Estimates for ideal, clean interfaces

Crystal & Functional & Remark & W$_{sep}$ [J/m2] \\
\hline
AlN(11$\bar{2}$0) grown on rhombohedral LaAlO$_{3}$(10$\bar{1}$4) & surrogate r2SCAN+rVV10 & - & 2.11 \\
RuB$_{2}$(110) grown on Bi$_{2}$TeO$_{5}$(100) & surrogate r2SCAN+rVV10 & this method failed a lab check: work of separation & 1.35 \\
I4/mmm NbPd3(112) on Pm-3m CuAu3(111) & surrogate r2SCAN+rVV10 & - & 3.46 \\
Ba$_{2}$ZnBi$_{2}$(110) grown on Ba$_{2}$ZnN$_{2}$(110) & surrogate r2SCAN+rVV10 & - & 0.63 \\
Ag(111) grown on ZrSiSe(001) & surrogate r2SCAN+rVV10 & - & 0.81 \\
Mo(110) grown on TlInS$_{2}$(10$\bar{1}$2) & surrogate r2SCAN+rVV10 & this method failed a lab check: work of separation & 2.16 \\
Nb$_{2}$Se(001) grown on TiS$_{3}$(001) & surrogate r2SCAN+rVV10 & this method failed a lab check: work of separation & 0.98 \\
Tm(10$\bar{1}$0) grown on CoGa(111) & surrogate r2SCAN+rVV10 & - & 4.09 \\
NiB(110) grown on Ti$_{2}$AlC(0001) & surrogate r2SCAN+rVV10 & - & 4.87 \\
Fm-3m KH(100) on Pnnm CaCl2(010) & surrogate r2SCAN+rVV10 & - & 0.32 \\
Mo(100) grown on Ti$_{2}$GaC(0001) & surrogate r2SCAN+rVV10 & - & 4.39 \\
TaN(11$\bar{2}$0) [P$\bar{6}$m2] grown on LiTl(110) & surrogate r2SCAN+rVV10 & - & 2.46 \\
PtGe(101) grown on Pb(111) & surrogate r2SCAN+rVV10 & - & 1.69 \\
ZrN(100) grown on WSi$_{2}$(001) & surrogate r2SCAN+rVV10 & - & 3.15 \\
Co$_{2}$MnSi(211) grown on TiIr$_{3}$(100) & surrogate r2SCAN+rVV10 & - & 4.82 \\
Aea2 Si2CN4(100) on P2/c MgWO4(010) & surrogate r2SCAN+rVV10 & - & 1.39 \\